a-PrYO₃ on a 3C-SiC substrate; ML-r2SCAN with hybrid band edges (remark: a learned potential made the glass; this method failed a lab check; 4f levels left out); electron tunneling barrier 2.66 eV
a-Al₀.₇Pr₀.₃O₁.₀₉N₀.₂₇ on an AlGaAs₂ substrate; ML-r2SCAN with hybrid band edges (remark: a learned potential made the glass; this method failed a lab check; 4f levels left out); electron tunneling barrier 1.23 eV